Compound	Symmetry	Functional	Energy difference between the first and second conduction bands [eV]
monoclinic Ag(C$_4$H$_4$N$_2$)(NO$_2$)	C2/c	ML-r2SCAN+rVV10	0.07
Cs2KLuF6	Fm-3m	ML-DFT (r2SCAN)	1.44